# Properties predicted by machine learning for known or invented materials (not calculations)

ML-r2SCAN+rVV10 with HSE06 band edges run on film of Rh(111) on rhombohedral perovskite-type LaAlO3(10−14) finished: Schottky barrier Φn = 2.04 eV